Estimated by a model fitted to DFT

[ML-HSE06] baddeleyite (ZrO2), Na on the Zr sublattice adjacent to the Zn-on-Zr substitution: energy gain upon Na_Zr(-3) + Zn_Zr(-2) → Na_Zr–Zn_Zr(-5) = -0.83 eV
[estimated HSE06] monoclinic HfO2, complex of tellurium on the oxygen site and a potassium atom at an interstitial site: binding energy (positive if they attract) (Te_O(0) + K_i(+1) → Te_O–K_i(+1)) = 0.29 eV
[estimated HSE06] wurtzite GaN, fluorine at a nitrogen site paired with titanium in place of one gallium atom: E_B (neutral) = 0.62 eV
[surrogate HSE06] germanium, O atom occupying a Ge site beside Bi replacing a Ge atom (remark: shallow levels aren't counted): transition level below conduction band (0/-1) = 0.25 eV